Estimated by a model fitted to DFT

ML-r²SCAN+rVV10 predicts that WSi₂ (110) covered by RuAl (110) (remark: this method has passed no lab check, and failed one on pairs that react) has a work of separation of 4.56 J/m². ML-r²SCAN+rVV10 gives cubic CuBr (110) on a cubic BeS (110) substrate a work of separation of 0.19 J/m². ML-r²SCAN+rVV10 gives Fm-3m Fe3Si(111) on F-43m GaAs(111)B (remark: this method failed a lab check: work of separation) a work of separation of 2.6 J/m². ML-r²SCAN+rVV10 gives CaF₂ (110) covered by Zr (0001) (remark: this method failed a lab check: a work of adhesion's change between two substrates) a work of separation of 1.05 J/m². ML-r²SCAN+rVV10 gives orthorhombic PtSi (101) on a cubic CoSi₂ (110) substrate a work of separation of 3.29 J/m². ML-r²SCAN+rVV10 predicts that orthorhombic ZrPtGe (001) on a hexagonal NiAs (10-11) substrate has a work of separation of 2.75 J/m². ML-r²SCAN+rVV10 gives R-3m Pt2Te3(0001) on Fm-3m ThSe(100) a work of separation of 0.99 J/m². ML-r²SCAN+rVV10 predicts that R-3m B(10-11) on Fm-3m Na2Te(111) has a work of separation of 1.09 J/m². ML-r²SCAN+rVV10 predicts that L12 Ni₃Si (110) on a cubic HoTl (110) substrate has a work of separation of 3.45 J/m². ML-r²SCAN+rVV10 gives hexagonal NbB₂ (0001) on a tetragonal WO₃ (001) substrate (remark: this method failed a lab check: work of separation) a work of separation of 2.4 J/m². ML-r²SCAN+rVV10 predicts that cubic LaH₂ (111) on a NaCl-type KH (100) substrate (remark: this method failed a lab check: work of separation) has a work of separation of 0.36 J/m². ML-r²SCAN+rVV10 predicts that tetragonal VNi₃ (101) on a cubic LaSe (100) substrate has a work of separation of 2.4 J/m². ML-r²SCAN+rVV10 gives P-3m1 Ta2C(01-11) on Fm-3m YSb(100) a work of separation of 1.87 J/m². ML-r²SCAN+rVV10 gives orthorhombic perovskite YScO₃ (110) on an orthorhombic BiVO₄ (010) substrate a work of separation of 1.6 J/m². ML-r²SCAN+rVV10 gives face-centered cubic Pt (111) on an orthorhombic SrCaSi (100) substrate (remark: this method failed a lab check: work of separation) a work of separation of 2.35 J/m². ML-r²SCAN+rVV10 predicts that tetragonal CoSn₂ (100) on a cubic Ge (110) substrate (remark: this method failed a lab check: work of separation) has a work of separation of 1.41 J/m². ML-r²SCAN+rVV10 predicts that P-421c Pd4Se(110) on I4/mmm NbGa3(001) has a work of separation of 3.51 J/m². ML-r²SCAN+rVV10 gives Cu3Au-type VIr₃ (111) on a tetragonal TiH₂ (101) substrate a work of separation of 3.69 J/m². ML-r²SCAN+rVV10 predicts that cubic Si (110) on a cubic PbSe (110) substrate has a work of separation of 1.13 J/m². ML-r²SCAN+rVV10 predicts that Al-terminated AlB₂ (0001) covered by AgMg (110) (remark: this method has passed no lab check, and failed one on pairs that react) has a work of separation of 1.94 J/m². ML-r²SCAN+rVV10 gives P6/mmm LaGa2(10-12) on I4/mmm ZrH2(101) a work of separation of 1.71 J/m². ML-r²SCAN+rVV10 predicts that I4/mmm TiAl3(001) on P-6m2 WC(11-20) has a work of separation of 4.48 J/m². ML-r²SCAN+rVV10 predicts that tetragonal ZrSiSe (001) on a C15 PrPt₂ (100) substrate has a work of separation of 1.23 J/m². ML-r²SCAN+rVV10 predicts that hexagonal VB₂ (10-12) on a full-Heusler Co₂MnSn (100) substrate has a work of separation of 5.02 J/m².